Output of a DFT surrogate for real and hypothetical materials (not calculations):

Q: What does ML-r²SCAN give for La3CoPt2 (P4/mmm)?
A: The smallest eigenvalue of the unscreened plasma frequency tensor is 3.45 eV.

Task: estimate the ML-r2SCAN+U result for Ni3(PO4)2 (Cmce).
Answer: modulus of elasticity 206 GPa